- Ta$_{48}$Sn$_{13}$Ag$_3$Se$_{36}$ glass (at.%): ML-r2SCAN meta-GGA (remark: a learned potential made the glass) static relative permittivity 20.3
- As$_{46}$Se$_{25}$S$_{29}$ glass (at.%): ML-r2SCAN+rVV10 (remark: a learned potential made the glass) energy of formation -0.03 eV per atom
- cubic Cs3 S4 Ti1 Tl1 (space group P$\bar{4}$3m, #215): ML-r2SCAN+rVV10 electron effective mass 2.70 m_e
- largely disordered Re$_3$Y on an Al$_2$O$_3$ substrate: ML-r2SCAN meta-GGA (remark: a learned potential made the glass; this method failed a lab check) effective workfunction Φ$_{eff}$ 3.57 eV
- tetragonal Ba1 Pt1 Sc1 (space group P4/nmm, #129): ML-r2SCAN+rVV10 formation energy from the elements -0.83 eV per atom
- cubic ordered Ba$_{0.25}$Sr$_{0.75}$F$_2$ (space group Pm$\bar{3}$m, #221), point defect $\mathrm{Pd_{Sr}}$: ML-HSE06 hybrid DFT (remark: further charges may be stable) (−/0) acceptor level above the valence band 6.37 eV
- non-crystalline W$_{50}$Ni$_{26}$Si$_6$P$_{18}$ (at.%): ML-r2SCAN meta-GGA (remark: a learned potential made the glass) energy of formation -0.01 eV per atom
- rhombohedral Fe3 O11 Ru1 (space group R3m, #160): ML-r2SCAN meta-GGA bulk modulus B$_0$ 87 GPa
- Li6ZrTl2N2O6F14 (space group P-1): ML-r2SCAN+D4 formation energy from the elements -2.37 eV per atom
- orthorhombic As4 Ca5(100) surface (space group Cmce, #64), from the bulk band edges: ML-HSE06 hybrid DFT VBM depth below vacuum 4.84 eV
- Mg3SeO6 (space group R-3): ML-r2SCAN meta-GGA effective mass of a hole (m*$_h$) 5.7 m_e
- Sc2TiRh3 (space group Cmmm), (010) surface: ML-r2SCAN meta-GGA surface energy 1.54 J m-2
- amorphous Fe48W28B24: ML-r2SCAN meta-GGA (remark: a learned potential made the glass; the modulus is about 15% above a fully relaxed glass's) Young's modulus 208 GPa
- trigonal Ba2 Br2 Te1 (space group P$\bar{3}$m1, #164): ML-r2SCAN+rVV10 electron effective mass 0.59 m_e
- amorphous Hf84Al16 oxynitride with 41% N: ML-r2SCAN with HSE06's shift (remark: a learned potential made the glass; this method failed a lab check) predicted optical band gap (Tauc) 3.50 eV
- Pt (001)/MgCO$_3$ (10$\bar{1}$4) stack: ML-r2SCAN+rVV10 with HSE06 band edges n-SBH 3.58 eV